Surrogate-model predictions for real and hypothetical materials (not first-principles results).

When CaVNbP₂ (I-4m2) is calculated with ML-r²SCAN, the reflectance (450 nm) is 43.7 %.
When kalistrontite (K₂Sr(SO₄)₂) is calculated with ML-r²SCAN, the r2SCAN gap without the coupling is 6.79 eV.
When V₄RuAu₂ (I4/mmm) is calculated with ML-r²SCAN, the least unscreened plasma energy over polarisations is 2.49 eV.
When Ca₂Mn₂CdSnCl₁₂ (Pccm) is calculated with ML-HSE06, the estimated least direct gap with spin-orbit coupling is 4.13 eV.